Estimated by a model fitted to DFT

[surrogate HSE06] monoclinic HfO2, nearest-neighbor pair of a chromium atom at an interstitial site and a missing hafnium atom: binding energy (positive if they attract) (v_Hf(-2) + Cr_i(+3) → v_Hf–Cr_i(+1)) = 5.08 eV
[surrogate HSE06] bixbyite In2O3, Be_In-Si_In pair: binding energy (positive if they attract) (Be_In(+1) + Si_In(+1) → Be_In–Si_In(+2)) = 0.76 eV
[estimated HSE06] crystalline InGaZnO4, with Ga and Zn ordered in rows, vacancy on the In sublattice in the first coordination shell of a single Cd atom replacing Ga: binding energy of the -1 complex = 0.31 eV
[ML-HSE06] beta-Ga2O3 (space group C2/m), interstitial N atom adjacent to the Cd_Ga substitutional defect: energy gain upon Cd_Ga(-1) + N_i(-1) → Cd_Ga–N_i(-2) = -0.29 eV
[ML-HSE06] 4H-SiC, single Mg atom replacing C and a single Si atom replacing C on neighbouring sites: binding energy of the neutral pair = 0.89 eV
[surrogate HSE06] silicon, tellurium on the silicon site next to interstitial chromium: complex binding energy for total charge 0 = 0.75 eV